At the ML-DFT (r2SCAN) level, ZnGaCa<sub>2</sub> in Cmcm, orthorhombic shows a R(633 nm) of 65 %.